These calculated values have been blurred a little, so none is exact

Q: What does approximate DFT-HSE06 give for a vacancy on the O sublattice paired with W incorporated on the Hf sublattice in m-HfO2?
A: The E_bind for neutral defects (positive = bound) is 0.53 eV.